Surrogate-model predictions

| crystal | functional | remark | result |
|---|---|---|---|
| Pm-3m FeCo(110) on P21/m TaSe3(001) | ML-r2SCAN+rVV10 | - | ideal work of separation (W_sep) 2 J/m² |
| LaGaO₃(100) [Pnma] with a ZrSiSe(001) [P4/nmm] overlayer | ML-r2SCAN+rVV10 | this method failed a lab check: work of separation | ideal work of separation (W_sep) 0.4 J/m² |
| CdS(111)A [F4̄3m] with a TaB₂(0001) [P6/mmm] overlayer | ML-r2SCAN+rVV10 | this method failed a lab check: work of separation | ideal work of separation (W_sep) 2.4 J/m² |
| WSi₂(001) [I4/mmm] with a Co(111) [Fm3̄m] overlayer | ML-r2SCAN+rVV10 | - | ideal work of separation (W_sep) 4.1 J/m² |
| Fm-3m ScSb(100) on Fm-3m Li2Se(110) | ML-r2SCAN+rVV10 | this method failed a lab check: work of separation | ideal work of separation (W_sep) 0.8 J/m² |
| BeO(0001)B [P6₃mc] with a HfW₂(111) [Fd3̄m] overlayer | ML-r2SCAN+rVV10 | this method failed a lab check: work of separation | ideal work of separation (W_sep) 3 J/m² |
| Zr(0001)/rhombohedral trifluoride-structured AlF₃(011̄2) interface | ML-r2SCAN+rVV10 | this method failed a lab check: a work of adhesion's change between two substrates | separation work 1.2 J/m² |
| Fd-3m LaRu2(100) on Fm-3m ScB12(100) | ML-r2SCAN+rVV10 | - | ideal work of separation (W_sep) 4.5 J/m² |
| NbSi₂(101̄0) [P6₂22] with a TiSi(001) [Pnma] overlayer | ML-r2SCAN+rVV10 | - | ideal work of separation (W_sep) 3.3 J/m² |
| K₂S(111) [Fm3̄m] with a CaNb₂O₄(010) [Pbcm] overlayer | ML-r2SCAN+rVV10 | - | ideal work of separation (W_sep) 1 J/m² |
| P63/mmc Zr3Al3C5(0001) on P-3m1 Pr2O2S(0001) | ML-r2SCAN+rVV10 | this method failed a lab check: work of separation | ideal work of separation (W_sep) 1.5 J/m² |
| SrMnO₃(111) [Pm3̄m] with a BaAl₂O₄(0001) [P6₃22] overlayer | ML-r2SCAN+rVV10 | - | ideal work of separation (W_sep) 2.1 J/m² |
| SnSe(010) [Cmcm] with a Sn(100) [I4₁/amd] overlayer | ML-r2SCAN+rVV10 | this method failed a lab check: work of separation | ideal work of separation (W_sep) 0.5 J/m² |
| Fm-3m LuS(100) on I4/mmm Hf3Te2(001) | ML-r2SCAN+rVV10 | - | ideal work of separation (W_sep) 0.8 J/m² |
| TmMg(110) [Pm3̄m] with a ZrN(100) [Fm3̄m] overlayer | ML-r2SCAN+rVV10 | - | ideal work of separation (W_sep) 2.1 J/m² |
| HfSi(001) [Pnma] with a Nb₅Te₄(100) [I4/m] overlayer | ML-r2SCAN+rVV10 | - | ideal work of separation (W_sep) 1.3 J/m² |
| Ti(0001)/Si₃N₄(0001) (β-silicon nitride type) interface | ML-r2SCAN+rVV10 | this method failed its lab check | separation work 4.5 J/m² |
| AcH₂(111) [Fm3̄m] with a Ti₃Al(0001) [P6₃/mmc] overlayer | ML-r2SCAN+rVV10 | - | ideal work of separation (W_sep) 2.2 J/m² |
| KNO₃(112̄0) [R3m] with a Ni₂Ge(001) [Pnma] overlayer | ML-r2SCAN+rVV10 | this method failed a lab check: work of separation | ideal work of separation (W_sep) 0.8 J/m² |
| LaTaO₄(001) [P2₁/c] with a ScS(100) [Fm3̄m] overlayer | ML-r2SCAN+rVV10 | this method failed a lab check: work of separation | ideal work of separation (W_sep) 1 J/m² |
| P4/mmm NbRu(110) on F-43m GaP(110) | ML-r2SCAN+rVV10 | this method failed a lab check: work of separation | ideal work of separation (W_sep) 2.7 J/m² |
| Pm-3m SmRh(110) on R-3c Ga2O3(01-12) | ML-r2SCAN+rVV10 | this method failed a lab check: work of separation | ideal work of separation (W_sep) 2.5 J/m² |
| Na(110)/shcherbinaite-structured V₂O₅(001) interface | ML-r2SCAN+rVV10 | this method failed a lab check: a work of adhesion's change between two substrates | separation work 2.1 J/m² |
| BaSe(100) [Fm3̄m] with a TiGa₃(001) [I4/mmm] overlayer | ML-r2SCAN+rVV10 | this method failed a lab check: work of separation | ideal work of separation (W_sep) 0.8 J/m² |